Approximate values from a learned model for known or invented materials.

AlAs1−xPx (x = 0.6875)/AlAs1−xPx (x = 0.875) interface, (001) orientation, at the in-plane lattice constant of AlP / ML-HSE06+SOC (remark: this method failed a lab check) / electron barrier from the first layer into the second layer -0.02 eV
Al0.4375Ga0.5625As0.25Sb0.75/GaAs0.5625Sb0.4375 on GaSb(001) / ML-HSE06+SOC (remark: this method failed a lab check) / electron barrier from the first layer into the second layer -0.64 eV
AlxGa1−xAs (x = 0.5625)/In0.3125Ga0.6875As0.0625P0.9375 interface, (001) orientation, at the in-plane lattice constant of GaAs0.875P0.125 / ML-HSE06+SOC (remark: this method failed a lab check) / electron barrier from the first layer into the second layer -0.07 eV
InAs1−xPx (x = 0.625)/InxAl1−xSb (x = 0.125) interface, (001) orientation, at the in-plane lattice constant of InAs / ML-HSE06+SOC (remark: this method failed a lab check) / electron barrier from the first layer into the second layer 1.08 eV
Al0.625Ga0.375As0.25Sb0.75/In0.375Al0.625As0.125Sb0.875 interface, (001) orientation, at the in-plane lattice constant of GaSb / ML-HSE06+SOC (remark: this method failed a lab check) / electron barrier from the first layer into the second layer 0.09 eV
ZnxCd1−xSe (x = 0.4375)/CdS1−xTex (x = 0.125) interface, (110) orientation, at the in-plane lattice constant of GaSb / ML-HSE06+SOC (remark: this method failed a lab check) / electron barrier from the first layer into the second layer -0.05 eV
Si0.25Ge0.65625Sn0.09375/Ge1−xSnx (x = 0.03125) interface, (001) orientation, at the in-plane lattice constant of Si0.125Ge0.875 / ML-HSE06+SOC (remark: this method failed a lab check) / electron barrier from the first layer into the second layer -0.06 eV
In0.0625Al0.9375N/Al0.25Ga0.75N on InN(0001) / ML-HSE06+SOC (remark: this method failed a lab check) / electron barrier from the first layer into the second layer -0.64 eV
ZnxCd1−xTe (x = 0.75)/Hg0.4375Cd0.5625S0.625Se0.375 interface, (001) orientation, at the in-plane lattice constant of GaSb / ML-HSE06+SOC (remark: this method failed a lab check) / electron barrier from the first layer into the second layer -1.50 eV
In0.125Al0.4375Ga0.4375Sb/InxAl1−xAs (x = 0.5625) interface, (001) orientation, at the in-plane lattice constant of InAs / ML-HSE06+SOC (remark: this method failed a lab check) / electron barrier from the first layer into the second layer -0.76 eV
MgS0.75Se0.125Te0.125/ZnS0.5Se0.5 on GaAs(110) / ML-HSE06+SOC (remark: this method failed a lab check) / electron barrier from the first layer into the second layer -0.56 eV
In0.1875Ga0.8125As0.8125Sb0.1875/GaP1−xSbx (x = 0.5625) interface, (001) orientation, at the in-plane lattice constant of Zn0.375Cd0.625S / ML-HSE06+SOC (remark: this method failed a lab check) / electron barrier from the first layer into the second layer 0.52 eV
InxGa1−xAs (x = 0.4375)/In0.5Al0.375Ga0.125As interface, (001) orientation, at the in-plane lattice constant of In0.375Al0.625As / ML-HSE06+SOC (remark: this method failed a lab check) / electron barrier from the first layer into the second layer 0.33 eV
In0.25Al0.75P/Al0.8125Ga0.1875As0.25Sb0.75 on InAs0.0625P0.9375(110) / ML-HSE06+SOC (remark: this method failed a lab check) / electron barrier from the first layer into the second layer 0.38 eV
InAs/In0.625Ga0.375As0.625Sb0.375 on In0.875Al0.125As(001) / ML-HSE06+SOC (remark: this method failed a lab check) / electron barrier from the first layer into the second layer 0.25 eV
InP/HgxMg1−xSe (x = 0.4375) interface, (001) orientation, at the in-plane lattice constant of InP / ML-HSE06+SOC (remark: this method failed a lab check) / electron barrier from the first layer into the second layer -0.26 eV
InxGa1−xAs (x = 0.875)/Al0.875Ga0.125As0.625Sb0.375 interface, (001) orientation, at the in-plane lattice constant of GaAs / ML-HSE06+SOC (remark: this method failed a lab check) / electron barrier from the first layer into the second layer 0.73 eV
In0.25Ga0.75As0.1875Sb0.8125/InxAl1−xAs (x = 0.5) interface, (110) orientation, at the in-plane lattice constant of AlP0.625Sb0.375 / ML-HSE06+SOC (remark: this method failed a lab check) / electron barrier from the first layer into the second layer 0.17 eV
InAs/Al0.5Ga0.5As0.4375Sb0.5625 on InAs(001) / ML-HSE06+SOC (remark: this method failed a lab check) / electron barrier from the first layer into the second layer 1.01 eV
In0.3125Ga0.6875As0.9375P0.0625/In0.125Ga0.875As0.5625P0.4375 interface, (001) orientation, at the in-plane lattice constant of In0.25Al0.75As / ML-HSE06+SOC (remark: this method failed a lab check) / electron barrier from the first layer into the second layer 0.33 eV
InxAl1−xAs (x = 0.4375)/In0.1875Al0.8125As0.375N0.625 interface, (001) orientation, at the in-plane lattice constant of In0.875Al0.125As / ML-HSE06+SOC (remark: this method failed a lab check) / electron barrier from the first layer into the second layer 0.28 eV
ZnxCd1−xSe (x = 0.3125)/In0.8125Al0.1875As0.375P0.625 interface, (001) orientation, at the in-plane lattice constant of InP / ML-HSE06+SOC (remark: this method failed a lab check) / electron barrier from the first layer into the second layer 0.26 eV
In0.0625Al0.4375Ga0.5N/AlxGa1−xN (x = 0.0625) interface, (0001) orientation, at the in-plane lattice constant of GaN / ML-HSE06+SOC (remark: this method failed a lab check) / electron barrier from the first layer into the second layer -0.23 eV
AlP1−xSbx (x = 0.4375)/InxAl1−xAs (x = 0.4375) interface, (001) orientation, at the in-plane lattice constant of GaSb / ML-HSE06+SOC (remark: this method failed a lab check) / electron barrier from the first layer into the second layer -0.04 eV